| compound | method | shortest interfacial contact distance [Å] |
|---|---|---|
| Pm-3m TmTl(100) on Pnma Sb2Se3(100) | ML-r2SCAN+rVV10 | 2.67 |
| F-43m CdTe(110) on Pnma Ca2SiO4(010) | ML-r2SCAN+rVV10 | 2.21 |